Estimates, from a fitted model

# ML-estimated atomic volume [Å³]; ML-estimated temperature of fusion [K]; ML-estimated Debye characteristic temperature [K]
TbWFO4, 13.92 1600 330
O9PrSmTe2, 13.65 1600 390
Zr8.01Hf0.99Mo4NiO0.84 [P6_3/mmc], 18.90 1700 270
O12PrS6, 15.92 560 270
CeSe2Tl, 30.5 1500 170
AsIO, 25.3 580 160
NaGdPdO3, 13.44 1700 370
Tm4Fe19Ge2C12, 10.94 1700 460
Tl2Si0.94P0.06F6, 17.23 640 150
BaPt5Si3, 17.48 1800 270
Bi4Nb3O16Pb2Rb, 14.66 1300 310
Bi2Fe2O9Pr2, 14.06 1500 350
GeN, 13.80 1400 430
C6CdCu2N6Na, 18.17 640 200
Ni6O16Te5, 12.08 1300 410
AgBi0.7Se2Sn0.3, 25.0 960 170